Calculated results with some random noise added

1. gallium(III) nitride, substitutional C impurity at the N site paired with a substitutional Mn impurity at the Ga site (C_N–Mn_Ga): approximate HSE06 binding energy (positive if they attract) (C_N(-1) + Mn_Ga(-1) → C_N–Mn_Ga(-2)) -1.12 eV
2. wurtzite AlN [P63mc], B on Al's site next to Ga on Al's site: approximate HSE06 binding energy (positive if they attract) (Fermi level at the valence band's top) 0.24 eV
3. monoclinic hafnium dioxide, substitutional Ca impurity at the Hf site paired with a substitutional W impurity at the Hf site (Ca_Hf–W_Hf): approximate HSE06 binding energy (positive if they attract) (Ca_Hf(-2) + W_Hf(+2) → Ca_Hf–W_Hf(0)) 1.31 eV
4. α-aluminium oxide [R3̄c], substitutional C impurity at the Al site paired with a substitutional Zn impurity at the Al site (C_Al–Zn_Al): approximate HSE06 binding energy (positive if they attract) (Fermi level at mid-gap) 1.16 eV
5. h-BN [P63/mmc], Si on B's site next to a vacancy of N: approximate HSE06 binding energy (positive if they attract) (Si_B(-1) + v_N(0) → Si_B–v_N(-1)) 4.42 eV
6. 4H-silicon carbide, substitutional Ge impurity at the Si site paired with a substitutional Sc impurity at the Si site (Ge_Si–Sc_Si): approximate HSE06 binding energy (positive if they attract) (Fermi level at mid-gap) -0.02 eV
7. cubic Y2O3 [Ia-3], Ge on Y's site next to Ge on Y's site: approximate HSE06 binding energy (positive if they attract) (Ge_Y(+1) + Ge_Y(+1) → Ge_Y–Ge_Y(+2)) 0.31 eV
8. monoclinic zirconium oxide [P2₁/c], substitutional Hf impurity at the Zr site paired with a F interstitial (Hf_Zr–Fᵢ): approximate HSE06 (remark: Hf_Zr–F_i can rearrange into a lower defect; F_i can rearrange into a lower defect) binding energy (positive if they attract) (Hf_Zr(0) + F_i(-1) → Hf_Zr–F_i(-1)) 0.18 eV
9. alpha-quartz SiO2 [P3221], As on Si's site next to interstitial F: approximate HSE06 (remark: the host may rearrange around As_Si–F_i(-2); F_i can rearrange into a lower defect) binding energy (positive if they attract) (Fermi level at the conduction band's bottom) -0.53 eV